Learned estimates of DFT results for possibly hypothetical materials (not calculations).

SrMg₂Hg₄Al [R3̄m] was studied in ML-r2SCAN, where its localised surface plasmon Q factor (−ε1/ε2) for 633 nm light equals 0.52. Within ML-r2SCAN, Nb₅W [P4/mmm] is found to have a localised surface plasmon Q factor (−ε1/ε2) for 633 nm light of 0.10.